## RbSnAs in P63mc, (20-23) surface
ML-r2SCAN results
adsorption energy of NH3 by r2SCAN: -0.75 eV

## TbNi2Pd in P-3m1
ML-r2SCAN results
bulk modulus: 135 GPa

## Y6AsPo4 in Cmcm, Po migration by the interstitial mechanism, path: the easiest
ML-r²SCAN on a learned potential's paths results
migration barrier: 0.84 eV

## VRhGe in Pnma, (210) surface plane
ML-r2SCAN results
work function: 4.64 eV

## LaAu$_{2}$AgSb in P4/nmm
ML-HSE06 results
estimated band gap: 0.00 eV

## PdSi on 6H-SiC(0001)
ML-r2SCAN results
interface energy: 1.59 J/m²

## Ag$_{2}$GaAlSe$_{4}$ in I$\bar{4}$, (121) surface plane
ML-r²SCAN+rVV10 results
surface energy: 0.59 J/m²

## P6/mmm YSi2(10-11) on P-4m2 InGaP2(100) [zincblende (110)]
ML-r²SCAN+rVV10 with HSE06 band edges results
remark: this method failed a lab check
electron barrier: 0.85 eV

## La$_{0.5}$Bi$_{0.5}$Ga$_{0.25}$Sc$_{0.75}$O$_{3}$/YScO$_{3}$ heterostructure, (001) orientation, at the in-plane lattice constant of SrTiO$_{3}$
an ML model of a dielectric-dependent hybrid with spin–orbit coupling results
remark: this method failed a lab check
electron barrier from the first layer into the second: 2.23 eV

## TiN(100)/tetragonal PbTiO$_{3}$(100) interface
ML-r²SCAN+rVV10 results
remark: this method failed a lab check
work of separation: 2.23 J/m²

## Ca3O2I2 in Cc
ML-r²SCAN+rVV10 results
electron effective mass: 0.52 electron masses

## ScZn on amorphous HfO2 with 2 O/nm² between them
ML-r2SCAN results
remark: a learned potential made the glass; this method failed a lab check
effective work function: 3.49 eV

## CoO in C222$_{1}$, (001) surface plane
ML-r²SCAN+U results
surface energy: 1.13 J/m²

## C10H11N3O4 in P-1
ML-r²SCAN+rVV10 results
hole mass: 8.7 m_e

## TaSi$_{2}$(10$\bar{1}$0)/Pd(111) interface
ML-r²SCAN+rVV10 results
remark: this method failed a lab check
work of separation: 4.65 J/m²

## SiGe (96.875% Ge)/Ge heterostructure, (110) orientation, at the in-plane lattice constant of GaAs
ML-HSE06 with spin–orbit coupling results
remark: this method failed a lab check
hole barrier from the first layer into the second: -0.03 eV

## amorphous aluminum-silicon-arsenic (42 at.% Al, 32 at.% Si and 26 at.% As)
ML-r²SCAN+rVV10 results
remark: a learned potential made the glass
formation energy: -0.17 eV/atom

## Li$_{2}$ZnSiSe$_{2}$Te$_{2}$ in Pmn2$_{1}$, cobalt at the silicon position (CoSi), under the most favorable growth conditions for the defect
ML-r²SCAN with HSE06 band edges results
remark: further charges may be stable
formation energy with Fermi level in mid gap: 1.16 eV

## amorphous Al$_{2}$O$_{3}$–largely disordered NiSc interface, interfacial oxygen 7 nm⁻²
ML-r2SCAN results
remark: a learned potential made the glass
unrelaxed work of separation: 3.18 J/m²

## SrLuCoSe$_{2}$S in Cmcm
ML-r2SCAN results
hole mass: 1.82 m_e

## amorphous tin-germanium-selenium (21 at.% Sn, 24 at.% Ge and 55 at.% Se)
ML-r²SCAN with HSE06's shift results
remark: a learned potential made the glass; this method failed a lab check
estimated Tauc gap: 1.10 eV

## ML Bi$_{2}$Se$_{3}$ on an As(01$\bar{1}$2) electrode
ML-r²SCAN+rVV10 with HSE06 band edges results
remark: this method failed a lab check
electron barrier: -0.67 eV

## bilayer CoP2O3Cl2
ML-r²SCAN+rVV10 results
remark: this method failed a lab check
work of separation: 0.194 J/m²

## NbTe$_{2}$/Si(111) contact
ML-r2SCAN results
interface energy: 0.71 J/m²